Properties predicted by machine learning for materials that may not exist:

At the ML-r2SCAN shifted to the HSE06 gap level, RaLaF5 (C2/c, No. 15) shows a coefficient of direct absorption for 589 nm light of 0.0 per μm.
At the ML-r2SCAN shifted to the HSE06 gap + SOC level, Na3Bi2ScS6 (C2/m, No. 12) shows a coefficient of direct absorption for 589 nm light of 0.0 per μm.
According to ML-r2SCAN shifted to the HSE06 gap, K10Rb2Na3Cl5O15 (Pnma, No. 62) has a coefficient of direct absorption for 589 nm light of 0.0 per μm.
At the ML-r2SCAN+rVV10 shifted to the HSE06 gap level, InSnI3 (R3c) shows a coefficient of direct absorption for 589 nm light of 0.0 per μm.
At the ML-r2SCAN+U+rVV10 shifted to the HSE06 gap level, KPrCd9Co4Cl30 (C2) shows a coefficient of direct absorption for 589 nm light of 0.0 per μm.
According to ML-r2SCAN+rVV10 shifted to the HSE06 gap, Hg3S2I2 (C2/c, No. 15) has a coefficient of direct absorption for 589 nm light of 0.0 per μm.
At the ML-r2SCAN+rVV10 shifted to the HSE06 gap level, ScIn5S9 (P63cm) shows a coefficient of direct absorption for 589 nm light of 0.2 per μm.
According to ML-r2SCAN shifted to the HSE06 gap, K2TlV2CoF18 (P1, No. 1) has a coefficient of direct absorption for 589 nm light of 0.0 per μm.
At the ML-r2SCAN shifted to the HSE06 gap level, cobalt antimony sulfide (Pca21, No. 29) shows a coefficient of direct absorption for 589 nm light of 21.9 per μm.
According to ML-r2SCAN+rVV10 shifted to the HSE06 gap, CdBeTe2 (P41212) has a coefficient of direct absorption for 589 nm light of 0.1 per μm.
According to ML-r2SCAN+rVV10 shifted to the HSE06 gap, H24C14SN10O8 (P-1, No. 2) has a coefficient of direct absorption for 589 nm light of 0.0 per μm.
According to ML-r2SCAN+U+rVV10 shifted to the HSE06 gap, NH4V(HSnO3)2 (Cmc21, No. 36) has a coefficient of direct absorption for 589 nm light of 0.0 per μm.
According to ML-r2SCAN+U shifted to the HSE06 gap, Ba2GaUO6 (Fm-3m, No. 225) has a coefficient of direct absorption for 589 nm light of 0.0 per μm.
According to ML-r2SCAN+U shifted to the HSE06 gap, SrCaIn2O5 (Pna21) has a coefficient of direct absorption for 589 nm light of 0.0 per μm.
At the ML-r2SCAN+rVV10 shifted to the HSE06 gap level, Ba2GeS4 (Ama2, No. 40) shows a coefficient of direct absorption for 589 nm light of 0.0 per μm.
At the ML-r2SCAN shifted to the HSE06 gap level, Ac2Sn2O3Se2 (I4/mmm, No. 139) shows a coefficient of direct absorption for 589 nm light of 12.2 per μm.
At the ML-r2SCAN+rVV10 shifted to the HSE06 gap level, LaAgSn2Se4 (P2/m, No. 10) shows a coefficient of direct absorption for 589 nm light of 15.9 per μm.
According to ML-r2SCAN+U shifted to the HSE06 gap, HfV2WO6 (R3, No. 146) has a coefficient of direct absorption for 589 nm light of 2.3 per μm.
According to ML-r2SCAN shifted to the HSE06 gap, YIn3O6 (P-1) has a coefficient of direct absorption for 589 nm light of 0.0 per μm.
At the ML-r2SCAN+rVV10 shifted to the HSE06 gap level, C26H22RuN12 (P-1, No. 2) shows a coefficient of direct absorption for 589 nm light of 0.0 per μm.
According to ML-r2SCAN+rVV10 shifted to the HSE06 gap, CaY2Se4 (Pnma, No. 62) has a coefficient of direct absorption for 589 nm light of 0.0 per μm.
At the ML-r2SCAN+U shifted to the HSE06 gap level, KMn2O4 (P-1) shows a coefficient of direct absorption for 589 nm light of 0.0 per μm.
At the ML-r2SCAN shifted to the HSE06 gap level, Li2MgTiS4 (I-4m2, No. 119) shows a coefficient of direct absorption for 589 nm light of 13.6 per μm.
At the ML-r2SCAN+rVV10 shifted to the HSE06 gap level, Fr2UO2F4 (C2/m, No. 12) shows a coefficient of direct absorption for 589 nm light of 0.0 per μm.